Properties predicted by machine learning for known or invented materials (not first-principles results):

ML-r2SCAN+rVV10 predicts that amorphous W73Ni17K10 oxide (remark: a learned potential made the glass) has a mass density of 5.45 g cm⁻³. ML-r2SCAN+rVV10 predicts that NbMoTcS6 (P63/m) (remark: without LO-TO splitting) has a highest-frequency Γ mode without LO–TO splitting of 459 1/cm.